Machine-learning estimates, not calculations

TiO2(100) (P4_2/mnm) with a trigonal La2O3(01-11) overlayer was studied in ML-estimated r²SCAN+rVV10, where its ideal work of separation (W_sep) equals 1.32 J m-2.
Within ML-estimated r²SCAN+rVV10, rhombohedral GaF3(0001) with a hexagonal YCu5(10-10) overlayer (remark: this method failed a lab check: work of separation) is found to have an ideal work of separation (W_sep) of 2.75 J m-2.
Within ML-estimated r²SCAN+rVV10, Im-3m Cr(110) on Im-3m W(100) is found to have an ideal work of separation (W_sep) of 4.5 J m-2.
cubic Cu3TaSe4(110) with a cubic ZrRh3(100) overlayer was studied in ML-estimated r²SCAN+rVV10 (remark: this method failed a lab check: work of separation), where its ideal work of separation (W_sep) equals 2.24 J m-2.
Within ML-estimated r²SCAN+rVV10, cubic BaMoO3(111) with a body-centered tetragonal In(101) overlayer is found to have an ideal work of separation (W_sep) of 1.98 J m-2.
P63/mmc Os(0001) on R-3m RbNdO2(0001) was studied in ML-estimated r²SCAN+rVV10 (remark: this method failed a lab check: work of separation), where its ideal work of separation (W_sep) equals 0.61 J m-2.
Within ML-estimated r²SCAN+rVV10, fcc Al(110) with a L12 ScRh3(111) overlayer is found to have an ideal work of separation (W_sep) of 3.77 J m-2.
Within ML-estimated r²SCAN+rVV10, hexagonal MoS2(0001) with a hexagonal Ba4Ta2O9(0001) overlayer is found to have an ideal work of separation (W_sep) of 0.25 J m-2.
perovskite GdScO3(100) with a rhombohedral LaAlO3(01-12) overlayer was studied in ML-estimated r²SCAN+rVV10, where its ideal work of separation (W_sep) equals 1.58 J m-2.
Within ML-estimated r²SCAN+rVV10, cubic BAs(111)A with an ε-GaSe(0001) overlayer is found to have an ideal work of separation (W_sep) of 0.28 J m-2.
Within ML-estimated r²SCAN+rVV10, Pm-3m LaAlO3(110) on Cmcm CsCuO(100) is found to have an ideal work of separation (W_sep) of 0.83 J m-2.
Within ML-estimated r²SCAN+rVV10, orthorhombic Ag2SiO3(001) with a rhombohedral MgCO3(10-14) overlayer is found to have an ideal work of separation (W_sep) of 0.75 J m-2.
rhombohedral CdCl2(0001) with a tetragonal Sr2TiO4(001) overlayer was studied in ML-estimated r²SCAN+rVV10, where its ideal work of separation (W_sep) equals 0.28 J m-2.
orthorhombic IrGe(001) with a cubic LaRh2(100) overlayer was studied in ML-estimated r²SCAN+rVV10, where its ideal work of separation (W_sep) equals 3.44 J m-2.
cubic Li2Te(110) with a monoclinic HgCdO2(100) overlayer was studied in ML-estimated r²SCAN+rVV10, where its ideal work of separation (W_sep) equals 0.9 J m-2.
Within ML-estimated r²SCAN+rVV10, R-3m B13C2(01-12) on Fm-3m Ir(100) is found to have an ideal work of separation (W_sep) of 5.59 J m-2.